Surrogate-model predictions

Task: estimate the ML-predicted DFT-HSE06 result for the Ni–Cr complex (Ni_{i}–Cr_{i}) in Si-I.
Answer: binding energy (E_F at midgap, energy cost of separating the pair) 0.22 eV

Q: What does estimated DFT-HSE06 give for the S–Ga complex (S_{C}–Ga_{Si}) in 3C-SiC?
A: The binding energy (E_F at the CBM, energy cost of separating the pair) is 1.33 eV.